These notes report only estimates from a machine-learned model of what the named methods would give, not calculations or measurements. Some random noise has been added.

[ML-r2SCAN] The segregation energy (minimum dopant energy over interface sites minus its energy within the semiconductor) for a single S atom replacing Ge at the junction of platinum and germanium(110) (remark: an idealized interface) is -2.77 eV.
What does ML-r2SCAN+rVV10 give for the interfacial work of separation of the aluminum(001)/hafnium disilicide (111) boundary decorated with 3.9 atoms/nm² of Cl (remark: this method has passed no lab check, and failed one on pairs that react)? 0.9 J/m².
Property: interstitial binding energy (relative to the existing neutral cluster and a distant neutral interstitial, positive if bound); system: the H_i defect held at a vacant site bordered by two Ga in substitutional positions in silicon-I; ML-HSE06 value: about 2.8 eV.
ML-HSE06 | Bi on O's site next to Ti on Hf's site in HfSiO4 (I41/amd) | binding energy E$_b$ (energy cost of separating the pair) for neutral defects | 1.37 eV
Based on ML-HSE06, the binding energy Eb (neutral defects, positive means attraction) for Sb on Si's site next to interstitial Al in diamond cubic Si (Fd-3m) is estimated at 0.2 eV.
For the N interstitial at the interface between Ca₅Ge₃ and germanium(100) (remark: an idealized interface), the interface segregation energy (lowest-energy interface site minus semiconductor bulk site) expected from ML-r2SCAN is -4.01 eV.
Here the bulk-to-interface transfer energy (dopant energy at the best interface site minus that in the semiconductor) for aluminum on SiGe(110) with Sb occupying one Si site at the interface (remark: an idealized interface) is given by ML-r2SCAN as -0.9 eV.
The ML-HSE06 data give the incremental binding energy (separate cluster and interstitial minus the combined complex, all neutral) for silicon-I containing the H_i defect attached to the vacancy-centred SeV cluster as 2.7 eV.
